Task: estimate the ML-DFT (r2SCAN) result for the a-HfO2–OsZr interface, with 4.5 interfacial O atoms per nm² (remark: a learned potential made the glass).
Answer: unrelaxed W_sep 3.75 J/m²